Cs3MgCr2InCl12 (space group I41md)
functional: ML-r²SCAN+U+rVV10
valence-band hole effective mass: 5 m_e

RbCu2As (space group Cmcm)
functional: ML-r²SCAN+rVV10
valence-band hole effective mass: 0.6 m_e

trigonal Li$_2$BeSe$_{13}$S (space group P$\bar{3}$1m)
functional: ML-r²SCAN+rVV10
valence-band hole effective mass: 1.3 m_e

cubic K$_6$Rb$_3$TiCr$_3$Cl$_{21}$ (space group Fm$\bar{3}$m)
functional: ML-r²SCAN+U+rVV10
valence-band hole effective mass: 6 m_e

monoclinic CaMgMn$_3$O$_8$ (space group C2/m)
functional: ML-r²SCAN+U
valence-band hole effective mass: 4 m_e

triclinic K$_2$CeYTe$_4$ (space group P$\bar{1}$)
functional: ML-r²SCAN+rVV10
valence-band hole effective mass: 24 m_e

tetragonal Ba$_3$Na$_4$CdS$_6$ (space group I$\bar{4}$2d)
functional: ML-r²SCAN+rVV10
valence-band hole effective mass: 1.6 m_e

hexagonal YScFe$_2$O$_6$ (space group P6$_3$cm)
functional: ML-r²SCAN+U
valence-band hole effective mass: 4 m_e

CsSbO(As2O7) (space group P21/c)
functional: ML-r2SCAN meta-GGA
valence-band hole effective mass: 9 m_e

hexagonal KYbO$_2$ (space group P6$_3$/mmc)
functional: ML-r2SCAN meta-GGA
valence-band hole effective mass: 3 m_e

monoclinic Li$_2$TiF$_4$ (space group C2/m)
functional: ML-r²SCAN+U
valence-band hole effective mass: 14 m_e

tetragonal rubidium bromide (space group P4/nmm)
functional: ML-r²SCAN+rVV10, averaged at 300 K
mean hole effective mass m$_h$*: 2.7 m_e